- KMgF<sub>3</sub>(100)/YIr<sub>2</sub>(111) interface: ML-r2SCAN+rVV10 (remark: this method failed a lab check) work of separation 1.53 J/m²
- YPO<sub>4</sub>(100)/Ba<sub>2</sub>Bi<sub>2</sub>O<sub>5</sub>(10-1) interface: ML-r2SCAN+rVV10 (remark: this method failed a lab check) work of separation 0.76 J/m²